Machine-learning estimates, not calculations

{"formula": "monoclinic ZrO2", "case": "Vac_Zr-mediated Ca_Zr diffusion, charge state -6", "xc": "ML-estimated r²SCAN", "migration barrier [eV]": 2.5}
{"formula": "tetragonal SrTiO3", "case": "migration of the Zn interstitial, charge state 0", "xc": "surrogate r²SCAN", "migration barrier [eV]": 1.13}
{"formula": "TiC", "sg": "Fm-3m", "case": "Ru migration by the vacancy mechanism, rock-salt, on Ti's site, paired with a vacancy of Ti", "xc": "ML-predicted r²SCAN", "migration barrier [eV]": 5.08}
{"formula": "La2O3", "sg": "P-3m1", "case": "Lu migration by the interstitial mechanism, hexagonal, charge +3", "xc": "estimated HSE06", "migration barrier [eV]": 1.52}
{"formula": "wurtzite GaN", "case": "migration of the Sc interstitial, charge state +1", "xc": "surrogate r²SCAN", "migration barrier [eV]": 1.85}
{"formula": "rhombohedral YOF", "case": "migration of the Pd interstitial, charge state +2", "xc": "ML-predicted HSE06", "migration barrier [eV]": 1.95}
{"formula": "β-Ga2O3", "case": "migration of the Pd interstitial, charge state +4", "xc": "ML-predicted HSE06", "migration barrier [eV]": 1.52}
{"formula": "diamond-cubic Ge", "case": "migration of the Cr interstitial, charge state +2", "xc": "estimated HSE06", "migration barrier [eV]": 0.56}